{"formula": "CuAu (101) deposited on La2SiO5 (100) (X1 oxyorthosilicate structure)", "xc": "ML-r²SCAN+rVV10 with HSE06 band edges", "electron injection barrier [eV]": 3.19}
{"formula": "Al6Sb4Se3", "sg": "Cc", "xc": "ML-HSE", "predicted band-gap energy [eV]": 1.86}
{"formula": "Rh (100)/CuGaO2 (01-12) junction", "xc": "ML-r²SCAN+rVV10", "remark": "this method failed a lab check", "work of separation W_sep [J/m^2]": 1.89}
{"formula": "SrCaMoNbO6", "sg": "P21/c", "xc": "ML-r²SCAN+U", "electron band mass [m₀]": 1.01}
{"formula": "La4Al3AgRh6W2 (20-1)", "sg": "Cm", "xc": "ML-r²SCAN", "surface energy γ [J/m^2]": 1.32}
{"formula": "Hf3TiV4O12N4", "sg": "P1", "xc": "ML-HSE", "low-frequency dielectric constant": 24.4}
{"formula": "GaAs–InAlSb (6.25% In) heterointerface, strained to GaSb (001)", "xc": "ML-HSE06+SOC", "remark": "this method failed a lab check", "conduction band offset ΔEc (positive if lower in GaAs) [eV]": 1.21}
{"formula": "Sc (0001) deposited on NiSi (210) (MnP structure)", "xc": "ML-r²SCAN+rVV10", "remark": "this method failed a lab check", "work of separation W_sep [J/m^2]": 3.80}
{"formula": "YTaO4", "sg": "P-1", "xc": "ML-r²SCAN", "modulus of rigidity (G) [GPa]": 73}
{"formula": "melt-quenched amorphous Ga20Te80", "xc": "ML-r²SCAN+D3", "remark": "a learned potential made the glass", "ΔEf [eV/atom]": -0.07}
{"formula": "AlGaP (81.25% Al)–Al0.125Ga0.875As0.8125P0.1875 heterointerface, strained to InP (001)", "xc": "ML-HSE06+SOC", "remark": "this method failed a lab check", "valence band offset ΔEv (positive if lower in Al0.125Ga0.875As0.8125P0.1875) [eV]": -0.58}
{"formula": "Cr2Ru2O11", "sg": "R32", "xc": "ML-r²SCANh", "ΔEf [eV/atom]": -1.30}